Neural-network predictions for real and hypothetical materials (not first-principles results)

| crystal | symmetry | system | theory | remark | result |
|---|---|---|---|---|---|
| Ba₂Zr₄SnSb₃ | P-4m2, No. 115 | - | ML-r2SCAN | - | heat of formation -0.8 eV per atom |
| NaB₃ | P4/mbm, No. 127 | Pd substitutional on Na (Pd_Na) | an ML model of the study of a defect (r2SCAN, against HSE06's band edges) | further charges may be stable | formation energy of the defect with the Fermi level at mid-gap, under growth conditions that favour it 1.8 eV |
| YScO₃ (001) [Pnma]/GaSe (0001) [P6₃/mmc] interface | - | - | ML-r2SCAN+rVV10 | this method failed a lab check | work of separation 0.3 J/m^2 |
| Ge₂TaO₆ | P-31m, No. 162 | neutral O vacancy (V_O), oxygen chemical potential at its upper limit | ML-PBEsol | - | ΔEf 4.0 eV |
| Nb₂RhSc₃ | P6₃/mmc, No. 194 | - | ML-r2SCAN | - | heat of formation -0.3 eV per atom |
| Ba₂Sr₂Dy₂Cd₃Te₅S₅ | P1, No. 1 | - | ML-r2SCAN+rVV10 | - | modulus of elasticity in shear 24 GPa |
| AgH4C2Se3N3 | P-1 | - | ML-r2SCAN and r2SCAN+rVV10 | - | static k value 7 |
| Ho₂O₂(CN₂) | P-3m1, No. 164 | migration of the Ho vacancy, ion charge: 3, path: the easiest | ML-r2SCAN on a learned potential's paths | - | activation energy for migration 2.9 eV |
| L12 PdPt₃ (111) surface | - | - | ML-RPBE | - | DFT-RPBE adsorption energy E_ads of N 0.5 eV |
| Be/3C-SiC (001) metal-semiconductor junction | - | - | ML-r2SCAN with HSE06 band edges | this method failed a lab check | Ec − EF at the interface 0.2 eV |
| BaCa₁₄La | P4/mmm, No. 123 | - | ML-r2SCAN | without LO-TO splitting | maximum zone-center phonon frequency (no LO-TO splitting) 184 cm-1 |
| AlGaOx glass (Al:Ga = 89:11) | - | - | ML-r2SCAN with HSE06's shift | a learned potential made the glass; this method failed a lab check | estimated optical band gap (Tauc) 5.0 eV |
| amorphous Ge15As13Se62Ag10 | - | - | ML-r2SCAN+rVV10 | a learned potential made the glass | formation energy per atom (E_form) -0.1 eV per atom |
| ScCu/ZnO (10-10) metal-semiconductor junction | - | - | ML-r2SCAN with HSE06 band edges | this method failed a lab check | Ec − EF at the interface -0.3 eV |
| Ca₀.₅Pb₀.₅Zr₀.₇₅Ti₀.₂₅O₃/KₓAg₁₋ₓNbO₃ (x = 0.5) heterojunction on PrScO₃(001) | - | - | an ML model of a dielectric-dependent hybrid+SOC | this method failed a lab check | valence band offset Ev(Ca₀.₅Pb₀.₅Zr₀.₇₅Ti₀.₂₅O₃) − Ev(K₀.₅Ag₀.₅NbO₃) 0.7 eV |
| KNaSO4 | P3m1 | O migration by the vacancy mechanism, charge: -2, path: the easiest | ML-HSE06 on a learned potential's paths | - | activation energy for migration 0.4 eV |
| monoclinic LaVO₄ | - | - | ML-HSE06 | - | electronic part of the relative permittivity (εel) 4.0 |
| Ag₂CdSnSe₂S₂ | C2, No. 5 | S-on-Se antisite defect (S_Se), in the growth limit that most favours this defect | ML-r2SCAN with HSE06 band edges | further charges may be stable | formation energy ΔEf with the Fermi level at the center of the bandgap 0.0 eV |
| GaNO4 | P2/c | neutral O vacancy, O-rich | ML-r2SCAN | - | ΔEf 1.5 eV |
| Hf₃CoRh₂ | P4mm, No. 99 | - | ML-r2SCAN | - | unscreened plasma frequency 4.0 eV |
| Cu₃TaS₄ (110) [P-43m]/BaZnO₂ (01-12) [P3₁21] interface | - | - | ML-r2SCAN+rVV10 | this method failed a lab check | work of separation 1.2 J/m^2 |
| Mg₄FeIn₇Te₄As₁₆ | P3m1, No. 156 | - | ML-r2SCAN+rVV10 | - | bulk modulus B 49 GPa |
| Y₂Ru₂Si₂C | C2/m, No. 12 | - | ML-r2SCAN | - | modulus of elasticity in shear 76 GPa |
| NiPd₃Ge₂ | Ibam, No. 72 | - | ML-r2SCAN | - | estimated E_gap 0.0 eV |
| B₀.₇₉Si₀.₁₃Zr₀.₀₈Ox glass | - | - | ML-r2SCAN+rVV10 | a learned potential made the glass | mass density 2.2 g cm⁻³ |
| ZnAlGaSe₄ | I-4, No. 82 | - | ML-r2SCANh | without LO-TO splitting | maximum zone-center phonon frequency (no LO-TO splitting) 362 cm-1 |
| SrRh5Bi2 | Immm | - | ML-r2SCAN | - | unscreened plasma frequency 3.3 eV |
| P63/mmc MoS2(0001) on P63/mmc InGaO3(0001) | - | - | ML-r2SCAN+rVV10 | this method failed a lab check | work of separation 0.3 J/m^2 |
| Ga3Al13S21 | Cm | - | ML-r2SCAN | - | me* 1.4 m_0 |
| Sr₃Fe electrode on amorphous HfSiO₄, interfacial oxygen 4.5 nm⁻² | - | - | ML-r2SCAN | a learned potential made the glass; this method failed a lab check | metal gate effective work function 3.7 eV |
| TiNbGe₂As₂ | P4mm, No. 99 | - | ML-r2SCAN | - | estimated E_gap 0.0 eV |
| NaCaB5O9 | P21/c | - | ML-r2SCAN | - | effective mass of holes 13 m_0 |